| compound | theory | ideal work of separation (unrelaxed) [J m⁻²] |
|---|---|---|
| Pd(111)/ML arsenene contact | ML-r2SCAN+rVV10 | 2.00 |
| monolayer phosphorene on Mo(100) | ML-r2SCAN+rVV10 | 6.31 |
| Ir(110)/ML Bi2Te3 contact | ML-r2SCAN+rVV10 | 3.15 |
| Ga(010)/ML WSi2N4 contact | ML-r2SCAN+rVV10 | 0.26 |